Output of a DFT surrogate:

β-Al0.25In0.5Ga1.25O3/β-Al1.25In0.5Ga0.25O3 heterojunction on β-Al0.25Ga1.75O3(010) by an ML model of a dielectric-dependent hybrid + SOC (remark: this method failed a lab check) → conduction band offset E_c(β-Al1.25In0.5Ga0.25O3) − E_c(β-Al0.25In0.5Ga1.25O3) 0.72 eV
SrTiO3/AgTaO3 heterojunction on BaHf0.25Ti0.75O3(001) by an ML model of a dielectric-dependent hybrid + SOC (remark: this method failed a lab check) → conduction band offset E_c(AgTaO3) − E_c(SrTiO3) 0.17 eV
CaTiO3/LaGaO3 heterojunction on SrTiO3(001) by an ML model of a dielectric-dependent hybrid + SOC (remark: this method failed a lab check) → conduction band offset E_c(LaGaO3) − E_c(CaTiO3) 1.76 eV
β-(In0.125Ga0.875)2O3/β-(Al0.75In0.25)2O3 heterojunction on β-InScO3(010) by an ML model of a dielectric-dependent hybrid + SOC (remark: this method failed a lab check) → conduction band offset E_c(β-Al1.5In0.5O3) − E_c(β-In0.25Ga1.75O3) 1.05 eV
Sr0.5Pb0.5HfO3/Sr0.5Pb0.5SnO3 heterojunction on KNbO3(001) by an ML model of a dielectric-dependent hybrid + SOC (remark: this method failed a lab check) → conduction band offset E_c(Sr0.5Pb0.5SnO3) − E_c(Sr0.5Pb0.5HfO3) -0.82 eV
β-(Al0.625Ga0.375)2O3/β-Al0.5In0.25Ga1.25O3 heterojunction on β-Al0.25In0.25Ga1.5O3(010) by an ML model of a dielectric-dependent hybrid + SOC (remark: this method failed a lab check) → conduction band offset E_c(β-Al0.5In0.25Ga1.25O3) − E_c(β-Al1.25Ga0.75O3) -1.02 eV
NaTaO3/LaScO3 on Ca0.5Pb0.5Zr0.5Hf0.5O3(001) by an ML model of a dielectric-dependent hybrid + SOC (remark: this method failed a lab check) → conduction band offset E_c(LaScO3) − E_c(NaTaO3) 2.20 eV
β-In0.5Ga1.5O3/β-Al0.75Ga1.25O3 on β-Ga2O3(−201) by an ML model of a dielectric-dependent hybrid + SOC (remark: this method failed a lab check) → conduction band offset E_c(β-Al0.75Ga1.25O3) − E_c(β-In0.5Ga1.5O3) 0.76 eV
SrHfO3/BaTiO3 heterojunction on Sr0.5Pb0.5Ti0.75Ge0.25O3(001) by an ML model of a dielectric-dependent hybrid + SOC (remark: this method failed a lab check) → conduction band offset E_c(BaTiO3) − E_c(SrHfO3) -2.37 eV
β-(In0.25Ga0.75)2O3/β-AlIn0.5Ga0.5O3 heterojunction on β-In0.25Ga1.75O3(010) by an ML model of a dielectric-dependent hybrid + SOC (remark: this method failed a lab check) → conduction band offset E_c(β-AlIn0.5Ga0.5O3) − E_c(β-In0.5Ga1.5O3) 0.53 eV
LaAl0.75Sc0.25O3/PbZr0.25Ge0.75O3 on Sr0.5Pb0.5Ti0.75Ge0.25O3(001) by an ML model of a dielectric-dependent hybrid + SOC (remark: this method failed a lab check) → conduction band offset E_c(PbZr0.25Ge0.75O3) − E_c(LaAl0.75Sc0.25O3) -1.99 eV
Ba0.5Pb0.5Hf0.25Sn0.75O3/SrHf0.25Sn0.75O3 on BaTiO3(001) by an ML model of a dielectric-dependent hybrid + SOC (remark: this method failed a lab check) → conduction band offset E_c(SrHf0.25Sn0.75O3) − E_c(Ba0.5Pb0.5Hf0.25Sn0.75O3) 0.55 eV